Estimates for ideal, clean interfaces

ML-estimated r2SCAN+rVV10 predicts that P21/m ZrSe3(001) on P3221 SiO2(10-10) has a work per unit area to separate the interface into two free surfaces of 0.41 J/m².